| Compound | Space group | Method | Long-wavelength index of refraction |
|---|---|---|---|
| Ge30H22F10Ni2O4 | P-1, No. 2 | ML-r²SCAN+rVV10 shifted to the HSE06 gap | 2.42 |
| C8H10KNO6S | P-1 | ML-r²SCAN+rVV10 shifted to the HSE06 gap | 1.71 |
| Si13H15PO4 | P1, No. 1 | ML-r²SCAN+rVV10 shifted to the HSE06 gap | 2.03 |
| Li4HRuO6 | C2 | ML-r²SCAN+U shifted to the HSE06 gap | 2.40 |